Predictions of a model fitted to DFT for materials that may not exist (not calculations).

When AlO2 [C2] is calculated with ML-r²SCAN, the Debye temperature from the first moment of the phonon density of states is 970 K. When SnC2O4 [C2/c] is calculated with ML-r2SCAN+rVV10, the cohesive energy E_c including the spin-orbit interaction is 5.46 eV atom⁻¹. When Mn2RuGe [P4/mmm] is calculated with ML-r²SCAN, the ratio of bulk to shear moduli (K/G) is 2.11. When Rh6Ga6TiMg5Er [Pmm2] is calculated with ML-r²SCAN, the imaginary part of the dielectric constant due to interband transitions at 3 eV is 12.4. We ran ML-r²SCAN on MnCaO6 [P-1] and found that its average ħω_LO is 40.8 meV. We ran ML-r2SCAN+rVV10 on Tl2SbCl6 [I41/amd] and found that its mean atomic volume is 29.0 Å³ per atom. We ran ML-r2SCAN+rVV10 with HSE06 band edges on I4/mcm TlSe(100) on Pnma BaSi2O5(100) and found that its conduction band lineup (TlSe measured from BaSi2O5) is -4.76 eV. When C8H10Br3FTi [P-1] is calculated with ML-r2SCAN+rVV10 shifted to the HSE06 gap, the ideal solar cell efficiency η (thickness L = 0.5 μm, direct absorption) is 2.9 %.